# Values estimated by a neural network for known or invented materials (not first-principles results)

We ran ML-r2SCAN+U on the (1-11) surface of NaTlCdF6 (P1) and found that its surface energy is 0.48 J/m2.
When In4PdFe (P4/mmm) is calculated with ML-r²SCAN, the bulk modulus is 77 GPa.